Estimated by a model fitted to DFT

estimated HSE predicts that Ga on O's site next to interstitial Ni in bixbyite In2O3 [Ia-3] has a pair binding energy (E<sub>F</sub> = E<sub>v</sub> + E<sub>g</sub>/2, > 0 is attractive) of -1.21 eV.
ML-predicted HSE predicts that a pair made of B on the Ga site and interstitial Li in CuAu-I ordered InGaAs<sub>2</sub> (modeled as an ordered alloy) has a pair binding energy (B<sub>Ga</sub><sup>×</sup> + Li<sub>i</sub><sup>•</sup> → (B<sub>Ga</sub>-Li<sub>i</sub>)<sup>•</sup>, > 0 is attractive) of -0.11 eV.
ML-HSE gives a pair made of a Zn-site vacancy and interstitial Li in B4 zinc monoxide (remark: shallow levels aren't counted) an ε(+1/0) − E<sub>v</sub> of 0.08 eV.
surrogate HSE predicts that a pair made of As on the Ga site and Ni on the Ga site in monoclinic gallium sesquioxide has a pair binding energy (neutral defects, > 0 is attractive) of 1.82 eV.
surrogate HSE predicts that Nb on Ti's site next to interstitial Li in rutile TiO2 [P42/mnm] has a pair binding energy (Fermi level at the host's own trapped hole's level, > 0 is attractive) of -0.05 eV.
ML-predicted r²SCAN predicts that F migration by the vacancy mechanism in TaC [Fm-3m] (rock-salt, on C's site, paired with a vacancy of C) has a migration barrier of 2.83 eV.
estimated r²SCAN gives Cr<sub>i</sub> migration in tetragonal zirconium(IV) oxide (q=+3) a migration barrier of 2.01 eV.
ML-HSE gives a pair made of Zn on the In site and interstitial Cr in cubic indium monophosphide [F-43m, #216] a pair binding energy (neutral defects, > 0 is attractive) of 1.68 eV.
ML-estimated HSE predicts that a pair made of Be on the Si site and O on the N site in beta-trisilicon tetranitride [P6<sub>3</sub>/m, #176] has a pair binding energy (Be<sub>Si</sub>′′ + O<sub>N</sub><sup>•</sup> → (Be<sub>Si</sub>-O<sub>N</sub>)′, > 0 is attractive) of 2.6 eV.
estimated HSE predicts that a pair made of an O-site vacancy and interstitial Fe in zirconium(IV) silicate [I4<sub>1</sub>/amd, #141] has a pair binding energy (V<sub>O</sub><sup>••</sup> + Fe<sub>i</sub><sup>•••</sup> → (V<sub>O</sub>-Fe<sub>i</sub>)<sup>•••••</sup>, > 0 is attractive) of -1.61 eV.
surrogate HSE predicts that a pair made of Y on the Cu site and interstitial F in red copper oxide [Pn-3m, #224] (remark: shallow levels aren't counted) has an ε(+1/-1) − E<sub>v</sub> of 1.77 eV.
ML-predicted HSE predicts that a pair made of I on the N site and Sn on the Ga site in hexagonal gallium mononitride has a pair binding energy (I<sub>N</sub><sup>••</sup> + Sn<sub>Ga</sub><sup>•</sup> → (I<sub>N</sub>-Sn<sub>Ga</sub>)<sup>•••</sup>, > 0 is attractive) of -1.35 eV.